Surrogate-model predictions (not first-principles results):

Calculations on tetragonal AlNaBa2O4 (P4/mmm) with ML-DFT-HSE06 yield a predicted bandgap of 4.0 eV. Calculations on Sr2Sc2O5 (Pmma) with ML-DFT-HSE06 yield a predicted bandgap of 4.3 eV. With ML-DFT-HSE06, we obtain for Na3InP2 (C2/c) a predicted bandgap of 1.5 eV. With ML-DFT-HSE06, we obtain for GdLaBr6 (P3m1) a predicted bandgap of 4.8 eV. With ML-DFT-HSE06, we obtain for triclinic W2Cr4Tl6O21 (P-1) a predicted bandgap of 3.3 eV. With ML-DFT-HSE06, we obtain for tetragonal Bi5Sn3Sc (P4/nmm) a predicted bandgap of 0.0 eV. Calculations on triclinic TiMn7Mg6Sr2O24 (P1) with ML-DFT-HSE06 yield a predicted bandgap of 2.9 eV. With ML-DFT-HSE06, we obtain for tetragonal Ni4Mn2Te3S6 (P4) a predicted bandgap of 0.0 eV. Calculations on K3CuO2 (P41212) with ML-DFT-HSE06 yield a predicted bandgap of 3.3 eV. Calculations on monoclinic Ba2RuN3O5Cl3 (P21/m) with ML-DFT-HSE06 yield a predicted bandgap of 3.9 eV. With ML-DFT-HSE06, we obtain for Y(CO3)F (P-62m) a predicted bandgap of 6.9 eV. Calculations on Dion–Jacobson layered perovskite Nb3Ca2KO10 (P21/m) with ML-evGW0 yield a predicted bandgap of 4.3 eV.